Read every value below as a machine-learned estimate of what the stated method would give, not as a calculation or measurement. Some random noise has been added.

Question: For the NbH2 (relaxed from COD 9009022)/Si (110) heterointerface hosting the W_i defect (remark: an idealized interface), what is the dopant segregation energy in ML-predicted DFT-r2SCAN? Answer: about -2.40 eV.
Based on ML-predicted DFT-r2SCAN, the energy of segregation (dopant at the optimal interface site minus dopant in the semiconductor) for interstitial hydrogen at the plane of contact between Gd5Si3 and Ge (111) (remark: an idealized interface) is estimated at about -2.0 eV.
With exchange and correlation described by ML-predicted DFT-r2SCAN, the segregation energy (negative when the best interface site is more stable than a site inside the semiconductor) for the hafnium interstitial at the plane of contact between Mo3Ge and Ge (110) (remark: an idealized interface) is -3.18 eV.
Entry for one ruthenium atom in an interstitial position placed at the SixGe1−xO2 (x = 0.7)-on-Si (100) interface (remark: an idealized interface; a learned potential made the glass): ML-predicted DFT-r2SCAN segregation energy (minimum dopant energy over interface sites minus its energy within the semiconductor) = -0.82 eV.
Applied to a substitutional nitrogen atom sitting between the EuSi2 film and the Si (110) surface (remark: an idealized interface), ML-predicted DFT-r2SCAN gives the interface segregation energy (lowest-energy interface site minus semiconductor bulk site) as -4.04 eV.
Going by ML-predicted DFT-r2SCAN, the interface segregation energy (referenced to the dopant inside the semiconductor, negative if the best interface site attracts it) for the Bi_Ge substitutional defect at the interface of NiSi2 on Ge (100) (remark: an idealized interface) should be -1.34 eV.
The ML-predicted DFT-r2SCAN result for the interfacial dopant segregation energy of the Al_i defect at the boundary between Si (111) and a film of YPb2 (remark: an idealized interface) is -2.3 eV.
